Sb [R-3m], dilute W solute / ML-r2SCAN+rVV10 / impurity solution energy relative to its pure element: 3.23 eV
melt-quenched amorphous germanium-silicon-selenium (22 at.% Ge, 4 at.% Si and 74 at.% Se) / ML-r2SCAN+D3 (remark: a learned potential made the glass) / ΔEf: -0.16 eV atom⁻¹
YRh2 on N-terminated diamond(111) / ML-r2SCAN / areal energy density of the interface: 4.36 J/m2
AgNbO₃–Ba₀.₅Pb₀.₅TiO₃ heterointerface, strained to Ba₀.₅Pb₀.₅SnO₃ (001) / an ML model of a dielectric-dependent hybrid + SOC (remark: this method failed a lab check) / valence band step from the second layer to the first layer: 0.05 eV